Estimates for ideal, clean interfaces

formula	functional	remark	result
hexagonal La(0001) covered by hexagonal NbN(10-10)	ML-estimated r2SCAN+rVV10	-	work of separation per unit area 2.74 J/m2
LuPd(110) covered by NiSi(001)	ML-estimated r2SCAN+rVV10	-	work of separation per unit area 3.09 J/m2
RbHoO2(10-11) covered by Pt2Si(101)	ML-estimated r2SCAN+rVV10	this method failed a lab check: work of separation	work of separation per unit area 0.8 J/m2
Ccce AuSn4(010) on C2/m Al2O3(100)	ML-estimated r2SCAN+rVV10	this method failed a lab check: work of separation	work of separation per unit area 0.33 J/m2
ThNiSn(110) covered by Ru7B3(11-20)	ML-estimated r2SCAN+rVV10	this method failed a lab check: work of separation	work of separation per unit area 3.87 J/m2
Cmcm VB(010) on F-43m CuI(110)	ML-estimated r2SCAN+rVV10	this method failed a lab check: work of separation	work of separation per unit area 2.04 J/m2
Sr2NI(0001) covered by ZnSe(111)B	ML-estimated r2SCAN+rVV10	-	work of separation per unit area 0.23 J/m2
Ni(111) coating on MoC(10−10) (tungsten carbide type)	ML-estimated r2SCAN+rVV10	this method has passed no lab check, and failed one on pairs that react	interface separation energy 4.78 J/m2
Sc(0001) coating on C(0001) (graphite structure)	ML-estimated r2SCAN+rVV10	this method failed its lab check	interface separation energy 1.13 J/m2
Yb(111) covered by Ti4O5(101)	ML-estimated r2SCAN+rVV10	-	work of separation per unit area 2.3 J/m2
Th2N2Te(101) covered by CoGa(110)	ML-estimated r2SCAN+rVV10	this method failed a lab check: work of separation	work of separation per unit area 1.2 J/m2
F-43m CuI(110) on P63mc CdSe(11-20)	ML-estimated r2SCAN+rVV10	-	work of separation per unit area 0.24 J/m2